Properties predicted by machine learning (not calculations).

| Crystal | Functional | Remark | Band offset VBM(film) − VBM(substrate) [eV] |
|---|---|---|---|
| orthorhombic NdGaO3(110)/orthorhombic TlF(100) stack | ML-r2SCAN+rVV10 with HSE06 band edges | 4f levels left out | -1.08 |
| tetragonal InGaAs2(001) [zincblende (100)]/anti-Ruddlesden-Popper Ca4P2O(001) stack | ML-r2SCAN+rVV10 with HSE06 band edges | - | 0.71 |
| P63/mmc CuScO2(11-20) on P63/mmc MoSe2(0001) | ML-r2SCAN+rVV10 with HSE06 band edges | - | 0.18 |
| cubic BaF2(110)/tetragonal ZnF2(100) stack | ML-r2SCAN+rVV10 with HSE06 band edges | - | 0.06 |
| hexagonal GaN(11-20)/orthorhombic SiS2(100) stack, lattice match 2 | ML-r2SCAN+rVV10 with HSE06 band edges | - | 0.98 |
| monoclinic HfSe3(001)/cubic Cu3NbS4(110) stack | ML-r2SCAN+rVV10 with HSE06 band edges | - | -0.18 |
| monoclinic Ba2ZnO3(010)/cubic Ge(100) stack | ML-r2SCAN+rVV10 with HSE06 band edges | - | -2.31 |
| rhombohedral CdCN2(01-12)/cubic GaAs(111)B stack, lattice match 2 | ML-r2SCAN+rVV10 with HSE06 band edges | - | -1.41 |
| monoclinic Y2SiO5(11-1)/SiO2(100) [I-42d] stack | ML-r2SCAN+rVV10 with HSE06 band edges | - | 1.40 |
| cubic Cs2PbCl6(110)/cubic InP(110) stack | ML-r2SCAN+rVV10 with HSE06 band edges | - | -1.89 |
| Cmc21 Cs2S3(110) on C2/c Bi2Se3O10(100) | ML-r2SCAN+rVV10 with HSE06 band edges | - | 3.18 |
| orthorhombic Zn2SnO4(010) [spinel (110)]/scheelite-type SrZnF4(001) stack | ML-r2SCAN+rVV10 with HSE06 band edges | - | 2.70 |
| TiO2(100) [P4_2/mnm]/tetragonal SrAu2O4(100) stack, lattice match 2 | ML-r2SCAN+rVV10 with HSE06 band edges | - | -0.49 |
| cubic CdTe(110)/tetragonal ZnF2(110) stack, lattice match 2 | ML-r2SCAN+rVV10 with HSE06 band edges | - | 4.14 |
| orthorhombic Si2CN4(100)/tetragonal ZnCN2(100) stack | ML-r2SCAN+rVV10 with HSE06 band edges | - | -0.07 |
| R-3m SrCN2(01-12) on R-3m LaSb5O12(10-14) | ML-r2SCAN+rVV10 with HSE06 band edges | - | 1.65 |
| fluorite CaF2(110)/cubic PbS(100) stack | ML-r2SCAN+rVV10 with HSE06 band edges | - | -5.15 |
| Fm-3m GeTe(100) on Fd-3m ZnCr2O4(110), fit 2 | ML-r2SCAN+rVV10 with HSE06 band edges | - | 2.35 |
| rhombohedral LaAlO3(11-20)/cubic GaSb(110) stack | ML-r2SCAN+rVV10 with HSE06 band edges | - | -3.79 |
| antifluorite Li2O(111)/orthorhombic Ta3N5(001) stack | ML-r2SCAN+rVV10 with HSE06 band edges | - | -1.76 |
| rhombohedral ScCl3(0001)/cubic BaSnO3(100) stack | ML-r2SCAN+rVV10 with HSE06 band edges | - | -2.47 |
| tetragonal InGaP2(112) [zincblende (110)]/monoclinic LaVO4(010) stack | ML-r2SCAN+rVV10 with HSE06 band edges | - | 3.61 |
| trigonal CaO2H2(0001)/monoclinic Nb2O5(111) stack | ML-r2SCAN+rVV10 with HSE06 band edges | - | 0.55 |
| P63/mmc WS2(0001) on R-3m La2GeI2(0001), fit 2 | ML-r2SCAN+rVV10 with HSE06 band edges | - | -0.27 |